Properties predicted by machine learning for possibly hypothetical materials:

With ML-r2SCAN+rVV10, we obtain for NaLuP2S6 (space group C2/c) a m_h* of 2.4 m_0.

With ML-r2SCAN+rVV10, we obtain for GaBaSb3 (space group Cc) a m_h* of 0.5 m_0.

Calculations on ScNbAs2Ru2O13 (space group P21/c) with ML-r2SCAN+U yield a m_h* of 4 m_0.

With ML-r2SCAN meta-GGA, we obtain for ordered LiIn0.5Al0.5S2 (space group I-4) a m_h* of 1.5 m_0.

Calculations on C14H12N2S4 (space group P21/c) with ML-r2SCAN+rVV10 yield a m_h* of 6 m_0.

Calculations on Mg2Cd3TeS4 (space group I-4m2) with ML-r2SCAN+rVV10 yield a m_h* of 0.7 m_0.

With ML-r2SCAN meta-GGA, we obtain for Bi2(SO4)3 (space group P-1) a m_h* of 6 m_0.

Calculations on AgNaCs2Te4 (space group P2/m) with ML-r2SCAN meta-GGA yield a m_h* of 0.8 m_0.

Calculations on K3Sc3SnSe8 (space group C2/m) with ML-r2SCAN+rVV10 yield a m_h* of 0.8 m_0.

Calculations on MoCs2I4Cl2 (space group C2/m) with ML-r2SCAN+rVV10 yield a m_h* of 1.4 m_0.

With ML-r2SCAN+U+rVV10, we obtain for MoThK4Cl12 (space group C2/m) a m_h* of 8 m_0.

With ML-r2SCAN meta-GGA, we obtain for Cu2K2TeO6 (space group P1) a m_h* of 14 m_0.

With ML-r2SCAN meta-GGA, we obtain for LuCeO2Cl2 (space group P4mm) a m_h* of 36 m_0.

Calculations on manganese orthosilicate (space group R-3) with ML-r2SCAN meta-GGA yield a m_h* of 10 m_0.

With ML-r2SCAN+rVV10, we obtain for Bi2Ba2Te5 (space group P-3m1) a m_h* of 0.7 m_0.

Calculations on W2BiLaO9 (space group P21/c) with ML-r2SCAN meta-GGA yield a m_h* of 4 m_0.